crystal & space group & system & functional & remark & result \\
\hline
Pt2Au2Te5 & Pm & - & ML-r2SCAN+rVV10 & - & formation energy -0.2 eV per atom \\
CuMg7(111) & Fm-3m & - & an ML model of the study of adsorption in HSE06+D4 (starting from r2SCAN's structures) & - & adsorption energy of H by HSE06+D4 -0.3 eV \\
Cd0.0625Mg0.9375Se0.9375Te0.0625/In0.5625Ga0.4375As0.9375Sb0.0625 heterojunction, pseudomorphic on InP(001) & - & - & ML-HSE06+SOC & this method failed a lab check & hole barrier from the first layer into the second -1.5 eV \\
CoAu2GeO4 & P2/m & T/K = 300 & ML-r2SCAN+U & - & isotopically pure lattice thermal conductivity 24 W/(m K) \\
amorphous Hf83Al10Fe7 oxide & - & - & ML-r2SCAN+rVV10 & a learned potential made the glass & density 8.8 g/cm³ \\
Sr2CdPbSe4(100) & P4/mmm & - & ML-r2SCAN+rVV10 & - & surface energy 0.5 J/m² \\
Zr6IrTl2 & P-62m & - & ML-r2SCAN meta-GGA & - & estimated band gap 0.0 eV \\
ZrN2 & Pnnm & (051) surface & ML-r2SCAN meta-GGA & - & surface energy 1.3 J/m² \\
KCl(110)/Gd2O3(110) interface & - & - & ML-r2SCAN+rVV10 with HSE06 band edges & 4f levels left out & valence offset (film less substrate) -1.2 eV \\
Ba4In2Se2S5 & P4/mbm & - & ML-HSE06 hybrid DFT & - & electronic permittivity 5.2 \\
hexagonal La(0001)/monoclinic Ga2O3(100) stack & - & - & ML-r2SCAN+rVV10 with HSE06 band edges & this method failed a lab check & electron barrier 0.0 eV \\
LaY2Ag(001) & P4mm & - & ML-r2SCAN meta-GGA & - & work function 3.1 eV \\